However they are worded, all statements below give machine-learned estimates of the named method's results, not calculations or measurements. Some random noise has been added.

Modelling Na on C's site next to S on C's site in C (Fd-3m) with surrogate hybrid DFT (HSE06), one finds that the complex binding energy for neutral defects (isolated defects minus complex) is 5.7 eV.
System: a single Ti adatom and one Fe atom in place of a host Mo atom side by side in single-layer MoS2; functional: surrogate hybrid DFT (HSE06); binding energy (drop in energy from two distant neutral defects to one neutral pair): 3.86 eV.
The binding energy Eb for neutral pair from neutral constituents (positive if bound) that surrogate hybrid DFT (HSE06) assigns to a scandium interstitial defect adjacent to an aluminum substitutional on cadmium in zincblende cadmium telluride (F-43m) is 0.06 eV.
Within surrogate hybrid DFT (HSE06), the binding energy (positive if they attract) (between neutral defects) for the complex formed by an O vacancy and a substitutional Al impurity at the Si site (V_{O}–Al_{Si}) in zircon-type ZrSiO₄ comes to 3.84 eV.
The surrogate hybrid DFT (HSE06) functional places the binding energy (positive if they attract) (between neutral defects) for the (N(O) + Auᵢ) complex in anatase (TiO₂) at 1.32 eV.
For a chromium interstitial defect adjacent to a chromium interstitial defect in θ-Al2O3 (C2/m), the binding energy (positive if they attract) (between neutral defects) expected from surrogate hybrid DFT (HSE06) is 3.1 eV.
This section concerns a Co$_{\mathrm{Y}}$-Hf$_{\mathrm{Y}}$ pair in C-type Y$_{2}$O$_{3}$, whose binding energy (positive if they attract) (between neutral defects) in surrogate hybrid DFT (HSE06) is 0.5 eV.
Method: surrogate hybrid DFT (HSE06); property: binding energy Eb for neutral pair from neutral constituents (energy cost of separating the pair); structure: a pair made of substitutional Mg on the Si site and interstitial C in 4H-carborundum (No. 186); value: about 1.7 eV.
We report the surrogate hybrid DFT (HSE06) binding energy (positive if they attract) (between neutral defects) for a complex of a Se dopant on an O site and an As dopant on an O site (Se_O–As_O) in alpha-quartz SiO2 as about 0.06 eV.
Method: surrogate hybrid DFT (HSE06); property: binding energy (positive if they attract) (between neutral defects); structure: F on S's site next to interstitial vanadium in 2H-MoS2 (P63/mmc); value: 1.36 eV.
Result for a B–Na defect pair (B_Sn–Na_Sn) in rutile tin(IV) oxide, surrogate hybrid DFT (HSE06) level, pair binding energy (positive = bound) for neutral pair from neutral constituents: 1.67 eV.
Modelling a H atom occupying an O lattice site paired with a La atom occupying a Sc lattice site in cubic Sc2O3 (Ia-3) with surrogate hybrid DFT (HSE06), one finds that the binding energy Eb (neutral defects, positive = bound) is 0.2 eV.
Here the binding energy (positive if they attract) (between neutral defects) for an oxygen–zirconium defect pair (O_i–Zr_i) in α-quartz germanium dioxide (P3_121) is given by surrogate hybrid DFT (HSE06) as 4.5 eV.
[surrogate hybrid DFT (HSE06)] The pair binding energy (neutral pair from neutral constituents, positive if bound) for a Ca–Zn defect pair ($\mathrm{Ca_{Sr}}$–$\mathrm{Zn_{i}}$) in tetragonal TiSrO$_{3}$ (No. 140) is 1.7 eV.
What does surrogate hybrid DFT (HSE06) give for the binding energy Eb (positive = bound) for neutral pair from neutral constituents of the Nb-Pd pair (Nb(In)–Pd(i)) in zinc-blende InP (F-43m)? 1.02 eV.
For the W vacancy immediately neighbouring Ag substituting for W in single-layer WS2, the surrogate hybrid DFT (HSE06) defect-pair binding energy (all species neutral, positive for attraction) is 0.97 eV.
For the binding energy (positive if they attract) (between neutral defects) of a nearest-neighbor Al_i–Te_O pair in ceria (cerium dioxide), surrogate hybrid DFT (HSE06) yields -0.5 eV.
In this work, the binding energy of the complex for neutral pair from neutral constituents (positive means attraction) for interstitial Pt next to interstitial S in Si2N2O (Cmc21) at the surrogate hybrid DFT (HSE06) level is 3.55 eV.
